Machine-learning estimates, not calculations

Formula & Space group & System & Method & Migration barrier [eV] \\
\hline
SiC & F-43m & Ta migration by the interstitial mechanism, 3C, charge +2 & ML-estimated r²SCAN & 1.84 \\